Machine-learning estimates, not calculations

Calculations on Se_N–V_N pair in charge state +2 in GaN (P63mc) (wurtzite) with ML-predicted r2SCAN yield a migration barrier of 4.2 eV.
With surrogate r2SCAN, we obtain for W interstitial carrying total charge +3 in Si2N2O (orthorhombic) a long-range migration barrier of 1.12 eV.
Calculations on Sb(i) carrying total charge +3 in Al2O3 (corundum) with ML-HSE06 yield a migration barrier of 3.16 eV.
With ML-predicted r2SCAN, we obtain for Sb atom at an interstitial site with charge 0 in β-Si3N4 a migration barrier of 0.23 eV.